Machine-learning estimates, not calculations

anatase TiO2 (space group I41/amd), Cu on Ti's site next to Si on Ti's site
functional: ML-predicted HSE06
remark: shallow levels aren't counted
+1/0 level below the conduction band minimum: 2.86 eV

c-In2O3, indium vacancy paired with a V_In vacancy
functional: ML-estimated HSE06
binding energy (positive if they attract) (v_In(+1) + v_In(+1) → v_In–v_In(+2)): 1.19 eV

bulk hexagonal BN, single Ga atom replacing B paired with substitutional Nb on the B site at nearest-neighbour distance
functional: ML-HSE06
remark: shallow levels aren't counted
thermodynamic charge transition level (0/-1) from the valence band: 4.59 eV

zinc-blende ZnSe, Zr_Zn bound to a nearest-neighbour Zn vacancy with charge 0
functional: ML-estimated HSE06
activation energy for migration: 1.63 eV

wurtzite GaN, Pd on interstitial sites [+1]
functional: surrogate r2SCAN
kinetic barrier to long-range diffusion: 0.66 eV

zinc-blende GaSb (space group F-43m), extra, interstitial Mn atom beside Sn at a Ga site
functional: ML-estimated HSE06
binding energy (positive if they attract) (Sn_Ga(+1) + Mn_i(0) → Sn_Ga–Mn_i(+1)): 0.06 eV

quartz-type GeO2, B_Ge-Ti_Ge complex
functional: ML-predicted HSE06
remark: shallow levels aren't counted
+1/0 thermodynamic level (from VBM): 0.74 eV

zinc-blende GaAs, N_i interstitial beside a chlorine interstitial
functional: ML-predicted HSE06
pair binding energy for a Fermi level at mid-gap: 1.39 eV

HfZrO4 (space group Pc), Cu_Zr-V_Hf pair, an ordered alloy
functional: surrogate HSE06
binding energy (positive if they attract) (Cu_Zr(-2) + v_Hf(-1) → Cu_Zr–v_Hf(-3)): 0.88 eV

cubic Y2O3 (space group Ia-3), single Hf atom replacing Y next to Te occupying one O site
functional: estimated HSE06
remark: shallow levels aren't counted
CBM-referenced depth of ε(0/-1): 0.56 eV

CuAu-I ordered InGaAs2 (space group P-4m2), La on In's site next to Sr on Ga's site, an ordered alloy
functional: surrogate HSE06
remark: shallow levels aren't counted
(+1/0) level measured from the valence band maximum: 0.02 eV

β-Si3N4, interstitial C with charge +2
functional: surrogate r2SCAN
kinetic barrier to long-range diffusion: 0.96 eV

HfO2, Ru in interstitial configuration [+1], polar orthorhombic
functional: ML-estimated HSE06
migration barrier: 2.58 eV

tetragonal ZrO2, interstitially diffusing Au in charge state +1
functional: ML-predicted r2SCAN
energy barrier for diffusion (excluding formation): 1.08 eV

hafnon (HfSiO4), nearest-neighbour configuration of a single Co interstitial and Mn substituting for Si
functional: ML-predicted HSE06
binding energy with pair and constituents neutral: 4.41 eV

diamond, nearest-neighbour pair of a single C interstitial and the F_i defect
functional: estimated HSE06
energy gain upon C_i(0) + F_i(-1) → C_i–F_i(-1): 1.61 eV

InP (space group F-43m), interstitial Al, q = +1, zinc-blende
functional: surrogate r2SCAN
migration barrier: 1.25 eV

rock-salt MgO, Li_Mg-Zn_Mg complex
functional: ML-estimated HSE06
energy released by the reaction Li_Mg(-1) + Zn_Mg(+1) → Li_Mg–Zn_Mg(0): 0.58 eV

wurtzite ZnO (space group P63mc), Mo replacing a Zn atom beside substitutional Cu on the Zn sublattice
functional: surrogate HSE06
binding energy (positive if they attract) (Fermi level at mid-gap): 0.22 eV

Y3Al5O12 (space group Ia-3d), C migration by the interstitial mechanism, garnet, charge +4
functional: estimated r2SCAN
migration barrier: 1.44 eV

3C-SiC, Sn_C with a neighbouring V_C in the 0 charge state
functional: ML-predicted r2SCAN
activation energy for migration: 6.28 eV

Al2O3, Fe on interstitial sites in the 0 charge state, θ-phase
functional: estimated r2SCAN
diffusion barrier: 0.15 eV

diamond cubic Si (space group Fd-3m), pair made of interstitial vanadium and interstitial manganese
functional: ML-estimated HSE06
remark: shallow levels aren't counted
trap level E_t − E_v (+2/+1): 0.49 eV

alpha-quartz SiO2, substitutional Cu on the Si sublattice paired with Se substituting for O
functional: ML-estimated HSE06
complex binding energy for total charge +3: 6.54 eV

ceria (CeO2) (space group Fm-3m), complex of substitutional Sc on the Ce sublattice and interstitial Fe
functional: surrogate HSE06
binding energy of the complex formed via Sc_Ce(-1) + Fe_i(+3) → Sc_Ce–Fe_i(+2): 1.25 eV

Al (space group Fm-3m), O_Al-V_Al pair, fcc
functional: surrogate r2SCAN
migration barrier: 0.75 eV

beta-Ga2O3 (space group C2/m), Te at a site normally held by O in the first coordination shell of S on the O sublattice
functional: ML-HSE06
binding energy of the neutral pair: 0.2 eV

cuprite Cu2O, vacancy on the O site beside Ti on the Cu site
functional: estimated HSE06
energy lowering upon pairing, Ti_Cu(-1) + v_O(0) → Ti_Cu–v_O(-1): 0.3 eV

2H-MoS2, As occupying one S site and a single K atom replacing Mo on neighbouring sites
functional: ML-estimated HSE06
binding energy in the neutral charge state: 1.03 eV

bromellite (BeO), complex of Ag replacing a Be atom and Ta replacing a Be atom
functional: ML-predicted HSE06
binding energy (positive if they attract) (Ag_Be(-1) + Ta_Be(-1) → Ag_Be–Ta_Be(-2)): 0.32 eV

BAs, C interstitial in the +2 charge state, zinc-blende
functional: surrogate HSE06
migration barrier: 1.22 eV

InGaZnO4 (space group P2/m), substitutional Al on the In site paired with substitutional Hf on the In site at nearest-neighbour distance, an ordered alloy
functional: ML-predicted HSE06
energy gain upon Al_In(0) + Hf_In(+1) → Al_In–Hf_In(+1): 0.09 eV